Crystal  Symmetry  Functional  Optical reflectivity R at 633 nm [%]
Zn2LaBaP2  P4mm, No. 99  ML-r²SCAN  34
SrSbGa3  I-4m2, No. 119  ML-r²SCAN  58
TiZn2SnGeAu3  P-6m2, No. 187  ML-r²SCAN  61
CuFe2Zr  I4/mmm, No. 139  ML-r²SCAN  56
Al7ZnCa2  P4mm, No. 99  ML-r²SCAN  60
Sc2MoMn3  C2/m  ML-r²SCAN  55
Bi2Pt3Sb  Cmcm, No. 63  ML-r²SCAN  73
RhMgZr  P4/nmm, No. 129  ML-r²SCAN  55